Surrogate-model predictions

compound & space group & system & method & energy barrier for diffusion (excluding formation) [eV] \\
\hline
HfO2 & P21/c & interstitial P diffusion, monoclinic, charge +3 & ML-predicted HSE06 & 2.61 \\